Neural-network predictions for real and hypothetical materials (not first-principles results):

orthorhombic RbCaF₃, interstitial F (Fᵢ) by ML-DD-RSH-CAM (remark: further charges may be stable) -> (0/−) CTL above the VBM 4.74 eV